Estimated by a model fitted to DFT

4H-SiC (space group P63mc), B on Si's site next to In on Si's site; ML-estimated HSE (remark: shallow levels aren't counted); (-/2-) level relative to the valence band maximum 1.15 eV